Estimates for ideal, clean interfaces

estimated r²SCAN+rVV10 predicts that tetragonal SrS2(001) grown on tetragonal MnO2(100) has a work of separation of 1.33 J/m^2.
estimated r²SCAN+rVV10 gives I41/amd YSi2(001) on F-43m GaN(100) (remark: this method failed a lab check: work of separation) a work of separation of 3.49 J/m^2.
estimated r²SCAN+rVV10 gives P63/mmc Ta2GaC(0001) on Pm-3m CuAu3(111) a work of separation of 4.08 J/m^2.
estimated r²SCAN+rVV10 predicts that tetragonal Ba2Nb5O9(001) grown on fcc Au(111) has a work of separation of 1.56 J/m^2.
estimated r²SCAN+rVV10 gives hexagonal Mn5Ge3(10-10) grown on hexagonal Ru(0001) a work of separation of 3.76 J/m^2.
estimated r²SCAN+rVV10 predicts that cubic Mo3Ge(100) grown on cubic RuSi(110) (remark: this method failed a lab check: work of separation) has a work of separation of 4.26 J/m^2.
estimated r²SCAN+rVV10 predicts that cubic RhSi(111) grown on antifluorite Li2O(111) (remark: this method failed a lab check: work of separation) has a work of separation of 1.29 J/m^2.
estimated r²SCAN+rVV10 predicts that fcc Al(111) grown on trigonal SiO2(10-10) (remark: this method failed a lab check: work of separation) has a work of separation of 2.41 J/m^2.
estimated r²SCAN+rVV10 gives Ir(001) in contact with Co-terminated CoSi(111) (remark: this method has passed no lab check, and failed one on pairs that react) a work of separation of 4.79 J/m^2.
estimated r²SCAN+rVV10 predicts that Ama2 Sr2SnS4(010) on Pnma LaInO3(100) has a work of separation of 0.91 J/m^2.
estimated r²SCAN+rVV10 gives La(001) in contact with Mo-terminated Mo3Si(110) (remark: this method has passed no lab check, and failed one on pairs that react) a work of separation of 3.17 J/m^2.
estimated r²SCAN+rVV10 gives tetragonal MnIr(112) grown on cubic CdF2(110) (remark: this method failed a lab check: work of separation) a work of separation of 1.88 J/m^2.